ML-DFT-r2SCAN predicts that Ac2ClF5 (#1) has an estimated smallest valence-to-conduction band separation at the same k-point of 6.62 eV. ML-r2SCAN+U gives K2U3WS12 (#2) an estimated smallest valence-to-conduction band separation at the same k-point of 0.72 eV. ML-DFT-HSE06 predicts that Rb2BaPaTe4 (P2/m) has an estimated smallest valence-to-conduction band separation at the same k-point of 2.10 eV. ML-DFT-r2SCAN predicts that MgZnReO4 (#91) has an estimated smallest valence-to-conduction band separation at the same k-point of 1.80 eV. ML-r2SCAN+U gives FrNbBr6 (#166) an estimated smallest valence-to-conduction band separation at the same k-point of 1.58 eV. ML-r2SCAN+rVV10 gives K3Tl3MgBr8 (#166) an estimated smallest valence-to-conduction band separation at the same k-point of 3.71 eV. ML-DFT-HSE06 predicts that NaLi3Ge2O6 (C2/m) has an estimated smallest valence-to-conduction band separation at the same k-point of 6.06 eV. ML-DFT-HSE06 gives Rb2Sc2BeZnCl12 (P-31c) an estimated smallest valence-to-conduction band separation at the same k-point of 5.35 eV. ML-DFT-HSE06 gives Cs2NaGdBr6 (#225) an estimated smallest valence-to-conduction band separation at the same k-point of 5.36 eV. ML-GW (G0W0@r2SCAN) gives ordered Mg0.5Cd0.5SiP2 (#82) an estimated smallest valence-to-conduction band separation at the same k-point of 2.33 eV. ML-r2SCAN+rVV10 gives Na3VTe3 (#15) an estimated smallest valence-to-conduction band separation at the same k-point of 0.63 eV. ML-DFT-r2SCAN gives NaNbB2O6 (#31) an estimated smallest valence-to-conduction band separation at the same k-point of 4.05 eV. ML-GW (G0W0@r2SCAN) gives InRhS3 (#160) an estimated smallest valence-to-conduction band separation at the same k-point of 1.88 eV. ML-DFT-HSE06 gives CaPuI6 (P-4) an estimated smallest valence-to-conduction band separation at the same k-point of 1.25 eV. ML-r2SCAN+U predicts that SrLa4Cu5O12 (#83) has an estimated smallest valence-to-conduction band separation at the same k-point of 1.44 eV. ML-DFT-HSE06 predicts that Ag2BiBr7 (#14) has an estimated smallest valence-to-conduction band separation at the same k-point of 1.66 eV. ML-r2SCAN+rVV10 predicts that Sr5Sn2Sb6 (Pbam) has an estimated smallest valence-to-conduction band separation at the same k-point of 0.16 eV. ML-DFT-HSE06 gives RbCa4P2As (#123) an estimated smallest valence-to-conduction band separation at the same k-point of 2.18 eV. ML-DFT-HSE06 predicts that K3NaTi2S6 (C2/m) has an estimated smallest valence-to-conduction band separation at the same k-point of 2.16 eV. ML-DFT-HSE06 gives α-diterbium trisulfide (remark: 4f levels left out) an estimated smallest valence-to-conduction band separation at the same k-point of 1.26 eV. ML-r2SCAN+U predicts that Ta3Ti3SnW3O17 (#2) has an estimated smallest valence-to-conduction band separation at the same k-point of 0.95 eV. ML-r2SCAN+rVV10 gives ordered K0.6Rb0.4CaPaS4 (#38) an estimated smallest valence-to-conduction band separation at the same k-point of 1.55 eV. ML-DFT-HSE06 gives C8H4FNO2 (#14) an estimated smallest valence-to-conduction band separation at the same k-point of 3.00 eV. ML-DFT-HSE06 predicts that Ba2Y2GaSi2As3P4 (#2) has an estimated smallest valence-to-conduction band separation at the same k-point of 1.09 eV.